Surrogate-model predictions

ML-predicted hybrid DFT (HSE06) predicts that the rhenium–vacancy pair moving on the silicon sublattice in hexagonal silicon carbide (P63mc) (4H, charge state -1) has a migration barrier of 4.35 eV.
estimated hybrid DFT (HSE06) gives diffusion of interstitial indium in cubic calcium fluoride (Fm-3m) (fluorite-type, charge state +1) a migration barrier of 1.22 eV.
ML-estimated hybrid DFT (HSE06) predicts that the bromine–vacancy pair moving on the oxygen sublattice in tetragonal titanium dioxide (I41/amd) (anatase, charge state +1) has a migration barrier of 2.94 eV.